Estimates, from a fitted model

Furthermore, KHo0.04Sm0.96GeSe4 exhibits an ML-estimated band gap of 2.3 eV.
The ML-estimated band gap characteristic of Al0.65Ga0.35As is 2.23 eV.
Slide 4: Pb0.83Ba0.17Se at a glance
ML-estimated bandgap: 0.86 eV
The ML-estimated forbidden gap of Ga0.12In1.88Se3 has a value of 1.57 eV.
Students should remember that SrC2Br2O2 has an ML-estimated band gap of 5.7 eV.
CsCdGaSe3 has an ML-estimated band gap of 2.7 eV at room temperature.
material=Cu1.845Ag0.205Mn0.98Sn0.99Se4, property=ML-estimated band gap, value=1.2 eV
Ga2SnGeTe6 is known to have a room-temperature ML-estimated bandgap of 0.98 eV.